Estimated by a model fitted to DFT

With ML-predicted DFT-HSE06, we obtain for an oxygen-site vacancy paired with lithium substituting for yttrium (V_{O}–Li_{Y}) in cubic yttria (remark: shallow levels aren't counted) a transition level above valence band (+1/0) of 0.85 eV.

With surrogate DFT-HSE06, we obtain for a phosphorus-site vacancy paired with sodium substituting for indium (V_{P}–Na_{In}) in indium phosphide a binding energy (positive if they attract) (Na_In(-2) + v_P(+1) → Na_In–v_P(-1)) of 1.39 eV.